Estimates for ideal, clean interfaces

We ran ML-estimated r2SCAN+rVV10 on the TaTe4 (100)/Ta2C (10-10) interface and found that its work of separation W_sep is 2.65 J/m².

We ran ML-estimated r2SCAN+rVV10 on the RuO2 (110)/Ni3N (11-21) interface and found that its work of separation W_sep is 2.54 J/m².

When the ZrS (001)/TaIr3 (100) interface is calculated with ML-estimated r2SCAN+rVV10, the work of separation W_sep is 2.39 J/m².

We ran ML-estimated r2SCAN+rVV10 on the Ni (100)/ZrOS (100) interface (remark: this method failed a lab check: work of separation) and found that its work of separation W_sep is 2.77 J/m².

We ran ML-estimated r2SCAN+rVV10 on the Y3Ge4 (001)/Nb (110) interface and found that its work of separation W_sep is 3.03 J/m².

When the TiW (100) [bcc (100)]/MgTe2 (100) interface is calculated with ML-estimated r2SCAN+rVV10 (remark: this method failed a lab check: work of separation), the work of separation W_sep is 2.52 J/m².

We ran ML-estimated r2SCAN+rVV10 on Fm-3m Pt(110) on Fm-3m Pd(100) and found that its work of separation W_sep is 3.57 J/m².

We ran ML-estimated r2SCAN+rVV10 on Pna21 MgGeN2(100) on I4/mmm Na2HgO2(001) and found that its work of separation W_sep is 0.9 J/m².

We ran ML-estimated r2SCAN+rVV10 on the orthorhombic BaTiO3 (100)/GaP (110) interface and found that its work of separation W_sep is 0.66 J/m².

When the Th (110)/IrAs3 (110) interface is calculated with ML-estimated r2SCAN+rVV10 (remark: this method failed a lab check: work of separation), the work of separation W_sep is 3.7 J/m².

When the WC (10-10)/hexagonal Co (10-11) interface is calculated with ML-estimated r2SCAN+rVV10, the work of separation W_sep is 4.98 J/m².

We ran ML-estimated r2SCAN+rVV10 on the SrPd2 (111)/GaAsO4 (0001) interface (remark: this method failed a lab check: work of separation) and found that its work of separation W_sep is 2.39 J/m².

When the Ag2F (01-11)/Y3Ge5 (001) interface is calculated with ML-estimated r2SCAN+rVV10, the work of separation W_sep is 1.71 J/m².

We ran ML-estimated r2SCAN+rVV10 on the Ti2O (01-11)/Fe (110) interface and found that its work of separation W_sep is 4.16 J/m².

We ran ML-estimated r2SCAN+rVV10 on the PrN (100)/MgCl2 (0001) interface and found that its work of separation W_sep is 0.25 J/m².

We ran ML-estimated r2SCAN+rVV10 on the LaPb3 (100)/Ni2B (101) interface and found that its work of separation W_sep is 2.64 J/m².